Surrogate-model predictions

Compound	Case	Theory	E$_{bind}$ for neutral defects (positive if bound) [eV]
cubic BN	Cl-As pair (Cl$_\text{N}$–As$_\text{B}$)	ML-estimated HSE	3.22